Estimated by a model fitted to DFT

Vanadium interstitial migration in CdTe (q=+1) was studied in estimated r2SCAN meta-GGA, where its migration barrier equals 0.71 eV.
The Se<sub>O</sub>–V<sub>Mg</sub> complex in MgO was studied in ML-HSE06 hybrid DFT, where its binding energy (positive if they attract) (Se_O(+1) + v_Mg(-2) → Se_O–v_Mg(-1)) equals 2.49 eV.
Ca on Zr's site next to interstitial Ni in monoclinic ZrO2 [P21/c] was studied in ML-predicted HSE06 hybrid DFT (remark: shallow levels aren't counted), where its transition level below conduction band (+1/0) equals 3.77 eV.
Within ML-predicted HSE06 hybrid DFT, the P<sub>O</sub>–Ni<sub>i</sub> complex in sapphire (Al<sub>2</sub>O<sub>3</sub>) is found to have a binding energy (positive if they attract) (P_O(-1) + Ni_i(+1) → P_O–Ni_i(0)) of 1.54 eV.
The Te<sub>O</sub>–Zr<sub>Si</sub> complex in α-quartz SiO<sub>2</sub> [No. 154] was studied in estimated HSE06 hybrid DFT, where its binding energy (positive if they attract) (Te_O(+2) + Zr_Si(0) + h⁺ → Te_O–Zr_Si(+3)) equals 2.77 eV.
Within ML-predicted HSE06 hybrid DFT, the Cl<sub>N</sub>–Sc<sub>Al</sub> complex in AlN (remark: shallow levels aren't counted) is found to have a transition level above valence band (+2/+1) of 4.49 eV.
The Al<sub>Y</sub>–B<sub>Y</sub> complex in bixbyite Y<sub>2</sub>O<sub>3</sub> was studied in ML-HSE06 hybrid DFT, where its binding energy (positive if they attract) (Fermi level at mid-gap) equals 0.58 eV.
Within surrogate HSE06 hybrid DFT, the Ca<sub>In</sub>–F<sub>O</sub> complex in bixbyite In<sub>2</sub>O<sub>3</sub> (remark: shallow levels aren't counted) is found to have a transition level above valence band (+1/0) of 0.33 eV.
Within surrogate HSE06 hybrid DFT, the Mg<sub>Hf</sub>–Cr<sub>i</sub> complex in m-HfO<sub>2</sub> is found to have a binding energy (positive if they attract) (Mg_Hf(-2) + Cr_i(+3) → Mg_Hf–Cr_i(+1)) of 2.57 eV.
The As<sub>N</sub>–Re<sub>B</sub> complex in h-BN [No. 194] was studied in ML-estimated HSE06 hybrid DFT, where its binding energy (positive if they attract) (As_N(0) + Re_B(+2) → As_N–Re_B(+2)) equals 1.21 eV.
Within ML-estimated HSE06 hybrid DFT, the Mo<sub>W</sub>–Mo<sub>W</sub> complex in 2H-WSe<sub>2</sub> is found to have a binding energy (positive if they attract) (Mo_W(0) + Mo_W(0) → Mo_W–Mo_W(0)) of -0.16 eV.
Pt interstitial migration in zinc blende ZnS (q=+1) was studied in ML-predicted r2SCAN meta-GGA, where its migration barrier equals 0.54 eV.
The Be<sub>La</sub>–Fe<sub>Al</sub> complex in rhombohedral AlLaO<sub>3</sub> [No. 167] was studied in estimated HSE06 hybrid DFT, where its binding energy (positive if they attract) (Be_La(-1) + Fe_Al(+1) → Be_La–Fe_Al(0)) equals 0.63 eV.
The Bi<sub>Si</sub>–Pd<sub>Si</sub> complex in Si was studied in ML-estimated HSE06 hybrid DFT, where its binding energy (positive if they attract) (Bi_Si(+1) + Pd_Si(0) → Bi_Si–Pd_Si(+1)) equals 0.22 eV.
Within estimated HSE06 hybrid DFT, the Au<sub>Si</sub>–V<sub>Si</sub> complex in 4H-SiC (remark: shallow levels aren't counted) is found to have a transition level above valence band (0/-1) of 1.01 eV.
Within ML-estimated HSE06 hybrid DFT, P on Ge's site next to interstitial Cl in diamond-cubic Ge [Fd-3m] is found to have a binding energy (positive if they attract) (between neutral defects) of 0.68 eV.
Within ML-predicted HSE06 hybrid DFT, the Sr<sub>La</sub>–W<sub>La</sub> complex in hexagonal La<sub>2</sub>O<sub>3</sub> is found to have a binding energy (positive if they attract) (Sr_La(-1) + W_La(-1) → Sr_La–W_La(-2)) of 0.04 eV.
Within ML-estimated HSE06 hybrid DFT, migration of the Li<sub>Y</sub>–V<sub>Y</sub> pair in rhombohedral YOF (q=-5) is found to have a migration barrier of 2.34 eV.
Within estimated HSE06 hybrid DFT, Ca on Be's site next to Te on O's site in wurtzite BeO [P63mc] (remark: shallow levels aren't counted) is found to have a transition level below conduction band (+2/+1) of 7.59 eV.
Within surrogate HSE06 hybrid DFT, the Co<sub>i</sub>–N<sub>i</sub> complex in zinc blende Si<sub>0.5</sub>Ge<sub>0.5</sub> [No. 216] (ordered alloy phase) is found to have a binding energy (positive if they attract) (Co_i(+1) + N_i(0) → Co_i–N_i(+1)) of 0.61 eV.
Within estimated HSE06 hybrid DFT, the Hf<sub>Ga</sub>–F<sub>i</sub> complex in GaN is found to have a binding energy (positive if they attract) (Hf_Ga(+1) + F_i(0) → Hf_Ga–F_i(+1)) of 0.58 eV.
Within ML-HSE06 hybrid DFT, the N<sub>O</sub>–Fe<sub>i</sub> complex in sinoite (Si<sub>2</sub>N<sub>2</sub>O) is found to have a binding energy (positive if they attract) (N_O(0) + Fe_i(+1) → N_O–Fe_i(+1)) of 1.53 eV.
N on C's site next to interstitial Li in C [Fd-3m] was studied in estimated HSE06 hybrid DFT (remark: shallow levels aren't counted), where its transition level above valence band (+1/0) equals 2.31 eV.
Migration of the Sc<sub>Zn</sub>–V<sub>Zn</sub> pair in ZnSe (q=-1) was studied in ML-r2SCAN meta-GGA, where its migration barrier equals 1.46 eV.
The Lu<sub>Ge</sub>–S<sub>O</sub> complex in quartz-type GeO<sub>2</sub> was studied in estimated HSE06 hybrid DFT (remark: shallow levels aren't counted), where its transition level above valence band (0/-1) equals 2.96 eV.
Interstitial H next to interstitial N in 2H-MoS2 [P63/mmc] was studied in surrogate HSE06 hybrid DFT, where its binding energy (positive if they attract) (H_i(+1) + N_i(-1) → H_i–N_i(0)) equals 2.3 eV.
The Na<sub>Ga</sub>–V<sub>As</sub> complex in GaAs was studied in ML-HSE06 hybrid DFT, where its binding energy (positive if they attract) (Na_Ga(-2) + v_As(+1) → Na_Ga–v_As(-1)) equals 1.65 eV.
Within ML-estimated HSE06 hybrid DFT, the O<sub>N</sub>–C<sub>i</sub> complex in beta-Si<sub>3</sub>N<sub>4</sub> is found to have a binding energy (positive if they attract) (O_N(+1) + C_i(0) → O_N–C_i(+1)) of 0.94 eV.
Within ML-r2SCAN meta-GGA, migration of the C<sub>Zn</sub>–V<sub>Zn</sub> pair in ZnO (q=0) is found to have a migration barrier of 2.72 eV.
Within ML-predicted r2SCAN meta-GGA, Mo interstitial migration in InP (q=+4) is found to have a migration barrier of 1.84 eV.
Within ML-r2SCAN meta-GGA, Cu interstitial migration in ordered ferroelectric Hf<sub>0.5</sub>Zr<sub>0.5</sub>O<sub>2</sub> (q=+1) is found to have a migration barrier of 1.16 eV.
Within ML-estimated HSE06 hybrid DFT, P on O's site next to interstitial N in rutile SnO2 [P42/mnm] is found to have a binding energy (positive if they attract) (between neutral defects) of 1.42 eV.